Formula; Space group; Functional; K_0 [GPa]
S₃SbSc₆Se₂; P6₃/mmc; ML-r2SCAN; 92
Fe₅O₁₂Sc₃; P1̄; ML-r2SCAN+U; 180